Estimates, from a fitted model

Each compound, then its ML-estimated high-frequency dielectric constant
europium orthotantalate is 4.40
As0.2P0.8 is 11.1
Nb4GdTaO14 is 5.4
Al0.6016Si0.0384In0.13Ga0.23N is 4.56
LaGd4NbO10 is 4.50
Fe0.6Cu0.4Cr2S4 (space group Fd-3m) is 11.7
ScAl2GaSb4 is 12.4
Nd2ZnO4 is 4.31
AgBaB5O9 is 2.75
Rb0.1K0.9YbMo2O8 is 3.45
Ge1.9Sn0.1Sb2Te4Se is 34.2
Fe2S3 is 12.2
Cl0.1Ru0.9S1.95 is 13.0
aluminum monoselenide is 6.3
Zn3Cd4Rh2Se10 is 8.3
Fe0.096Al0.544In0.13Ga0.23N is 4.80
Co2Li3O12P3 is 3.02
Ag2SiTe3 is 10.6
Mg0.91Fe0.09O is 3.12
thallium phosphide is 14.6
Pb0.19Sn0.81Te (space group Fm-3m) is 45.4
CsI0.25Br0.75 is 2.85
Na0.8K0.2Cl is 2.33
Fe0.92O0.97N0.03 is 6.6
La6Rb3C2I13 is 4.85
indium(III) chloride is 3.16
KCa3SmS5 is 4.62
TiAg2O18F6 is 3.25
CrNdTe3 (space group Pnma) is 15.2
Al0.28In0.04Ga0.68N0.99Sb0.01 (space group P63mc) is 4.92
TbScS3 is 7.1
Er3CdIn9Te19 is 9.4